Estimated by a model fitted to DFT

polar orthorhombic HfO2, Mn_Hf with a neighbouring V_Hf in charge state -3 / ML-estimated r2SCAN / migration barrier: 2.71 eV
4H-SiC, Mn_C-Ru_C pair / ML-estimated HSE06 / energy released by the reaction Mn_C(+1) + Ru_C(+2) → Mn_C–Ru_C(+3): 0.37 eV